{"compound": "La₂CrRh₃As₄", "space_group": "No. 115", "method": "ML-r2SCAN", "mean atomic volume [Å3/atom]": 19}
{"compound": "Hf₅V₁₀H₁₆", "space_group": "No. 166", "method": "ML-PBEsol", "mean atomic volume [Å3/atom]": 8.9}